Does anyone have the ML-estimated modulus of rigidity of P3CN6 handy?
It's 45.5 GPa.

props['KAl5GeC3']['ML-estimated Hill shear modulus'] = '80 GPa'

Q: What is the ML-estimated isotropic shear modulus of BaCaSn2O6?
A: 90 GPa.